Estimated by a model fitted to DFT

tetragonal YSi2(001) grown on V(100) was studied in estimated r2SCAN+rVV10, where its interfacial work of separation equals 4 J/m^2.
Au(111) grown on ZnCl2(010) was studied in estimated r2SCAN+rVV10 (remark: this method failed a lab check: work of separation), where its interfacial work of separation equals 0.5 J/m^2.
BiTaO4(110) grown on SnO2(100) was studied in estimated r2SCAN+rVV10, where its interfacial work of separation equals 1.8 J/m^2.
Within estimated r2SCAN+rVV10, ScSe(100) grown on RuGe(100) (remark: this method failed a lab check: work of separation) is found to have an interfacial work of separation of 2.1 J/m^2.
Within estimated r2SCAN+rVV10, Pd(001) on SiC(10−10) (4H type) (remark: this method failed its lab check) is found to have an interfacial work of separation of 3.5 J/m^2.
Nb6C5(110) grown on Cu3Ge(001) was studied in estimated r2SCAN+rVV10, where its interfacial work of separation equals 2.9 J/m^2.
LaMg(110) grown on InGaP2(112) [zincblende (110)] was studied in estimated r2SCAN+rVV10 (remark: this method failed a lab check: work of separation), where its interfacial work of separation equals 2.2 J/m^2.
Ge2ON2(110) grown on SiO2(101) (P41212) was studied in estimated r2SCAN+rVV10, where its interfacial work of separation equals 2.5 J/m^2.